Estimates, from a fitted model

For each compound: ML-estimated band gap [electronvolts]; ML-estimated modulus of elasticity [GPa]; ML-estimated static dielectric constant ε_s
CsOsO3, 0.48 60 20.3
AgHg₂GaSe₄, 0.61 44.9 17.6
GdAl(SbO₄)₂, 3.86 209 12.9
Sb₇S₄Br₃Cl₁₆, 2.77 18.8 18.1
TlCl(PO3)2, 3.75 52 8.6
Sc₂Te₂O₉, 3.86 216 14.3
ErPt₀.₇₂Ni₀.₂₄Sb, 0.16 143 19.3
KAlSiSe₄, 3.34 29.1 7.8
InBi₂O₄F, 2.74 101 33.3
BaNd₂Cr₂O₇ (I4/mmm), 2.90 214 19.3
CaCuPHO₅, 3.26 106 8.7
Nd₃Mg₆Zn₅Fe₃O₂₀, 2.43 186 15.1
PCuH₃O₅, 3.61 66 6.0
ZnFe₀.₁₅Bi₁.₈₅O₆, 1.65 144 17.6
Dy4AlGeNO8, 4.56 178 12.4
Sn₀.₀₇Ge₀.₉₃Se, 1.11 42.6 27.0